Estimates for ideal, clean interfaces

the Li(110)/FeSi-structured CoSi(110) interface was studied in ML-r2SCAN+rVV10 (remark: this method has passed no lab check, and failed one on pairs that react), where its work of separation W_sep equals 2.25 J m⁻².
the TiN(001)/Mo-ended rhombohedral MoB2-structured MoB2(0001) interface was studied in ML-r2SCAN+rVV10 (remark: this method has passed no lab check, and failed one on pairs that react), where its work of separation W_sep equals 2.76 J m⁻².
Within ML-r2SCAN+rVV10, MgB2(10-10)/NaCl(100) (remark: this method failed a lab check: work of separation) is found to have a work of separation W_sep of 0.56 J m⁻².
Within ML-r2SCAN+rVV10, ThTe(111)/CoGe2(110) is found to have a work of separation W_sep of 3.04 J m⁻².